{"compound": "tantalum(110)/magnesium gallate (001)", "method": "ML-r2SCAN+rVV10 with HSE06 band edges", "Φ_Bn [eV]": 0.9}
{"compound": "Sn(100) on CaZrO3(001) (orthorhombic perovskite structure)", "method": "ML-r2SCAN+rVV10 with HSE06 band edges", "Φ_Bn [eV]": 1.7}